Approximate values: calculated results with some random noise added.

The approximate HSE06 + SOC result for the ΔE_v (first layer relative to the second layer) of an AlGaSb (Al content 68.75%)/Al0.25Ga0.75As0.0625Sb0.9375 heterostructure, coherently strained to (001)-oriented InAs is about -0.19 eV.
Using approximate r2SCAN, we find that the migration barrier along [0 1 0] for Ge migration by the interstitial mechanism in Ga2O3 (C2/m, β-phase, charge +2) is about 0.75 eV.
In the case of the As-on-Si defect in atomic layer 4 (site 4, next to 4 Si atoms) of the Si/amorphous Ti0.50Si0.50 junction, sample 14, the impurity segregation energy from the bulk from approximate r²SCAN (Ansatz, unrelaxed) is -0.4 eV.
In the approximate HSE06 description of a La–La defect pair (La_Ca–La_Ca) in fluorite calcium fluoride, the binding energy (neutral defects, positive if bound) is about 1.25 eV.
System: a B–B defect pair (B_Be–B_Be) in wurtzite beryllium oxide; functional: approximate HSE06; binding energy (neutral defects, positive if bound): 3.14 eV.
For a system consisting of Li_i migration in zinc selenide (ZnSe) (+1 charge state), the approximate r2SCAN three-dimensional migration energy is 0.30 eV.
Next is a C–C defect pair (C_B–C_B) in h-boron nitride, where approximate PBE0 puts the transition level ε(+/0) measured from the VBM at about 4.35 eV.
The approximate HSE06 number for the three-dimensional migration energy of Au_i migration in silicon (Si) (+1 charge state) is 0.1 eV.
The table lists the approximate r2SCAN dopant energy at the interface relative to that in bulk In0.5Al0.5P for F_i at the In0.5Al0.5P/In0.5Ga0.5P(001) heterointerface (areal density 1.55 × 10¹⁴ cm⁻²) as 0.0 eV.
This section concerns ZrSSe on Mo0.25W0.75Se2 (remark: this method failed a lab check: barrier for holes), whose ΔE_v (bottom layer relative to the top layer) in approximate r²SCAN+rVV10 with HSE06 band edges is 1.30 eV.
Using approximate HSE06, we find that the maximum E_saddle among steps that move the dopant for V_Ga-mediated Ge_Ga diffusion in gallium arsenide (GaAs) (-2 charge state) is about 2.2 eV.
Note that the approximate r2SCAN dopant segregation energy (interface minus Ge bulk) for Zn_Ge or Zn_Si at the Ge/Si(111) interface (areal density 1.95 × 10¹⁴ cm⁻²) is about 0.16 eV.
The table lists the approximate HSE06 binding energy (neutral defects, positive if bound) for Mo on In's site next to interstitial H in bixbyite In2O3 (Ia-3) as about -0.2 eV.
The approximate r²SCAN+rVV10 with HSE06 band edges value of the Schottky barrier height for holes for the cubic Fe(100)/cubic LaP(100) contact (remark: this method failed a lab check: a barrier's change between two metals on one substrate) is about 0.9 eV.
Estimated ideal work of separation for an Ir(111) coating on baddeleyite-structured HfO2(−111) (remark: this method failed a lab check: a work of adhesion's change between two substrates) (approximate r²SCAN+rVV10): 1.75 J/m^2.
This section concerns a P–N defect pair (P_Si–N_O) in hafnon (hafnium silicate), whose energy of the lowest-lying structure found with net charge 0 and pair distance 3.99 Å, referenced to the closest pair in approximate r2SCAN is about 1.04 eV.
